Estimates from a network trained on simulations for known or invented materials:

With ML-r2SCAN+U, we obtain for the (310) face of orthorhombic lanthanum tetraphosphate (C222₁) (from the bulk band edges) an ionization potential of 8.13 eV.
Calculations on As15O2S16Br15 (P1) with ML-r2SCAN yield a r2SCAN high-frequency relative permittivity of 5.90.
With ML-r2SCAN+rVV10, we obtain for a-SiLaOx (Si:La = 86:14) (remark: a learned potential made the glass) an E-modulus of 64 GPa.
With ML-r2SCAN, we obtain for a ScIn₃ contact to Si(001), with Ge segregation a specific interfacial energy of 0.71 J/m².
Calculations on amorphous As54Si7Te39 with ML-r2SCAN+D3 (remark: a learned potential made the glass) yield a predicted bandgap without tail states of 1.13 eV.
Calculations on monolayer GaTe supported on CoSi₂(111) with ML-r2SCAN+rVV10 yield an energy per unit area to separate the interface into unrelaxed slabs of 0.33 J/m².
With ML-r2SCAN+rVV10, we obtain for rhombohedral CaCN₂(011̄2) covered by tetragonal Ba₂HfS₄(001) (remark: this method failed a lab check) an ideal work of separation of 0.52 J/m².
Calculations on CsNaZrTeH4 (P-1) with ML-r2SCAN yield an effective mass of electrons of 1.17 m_0.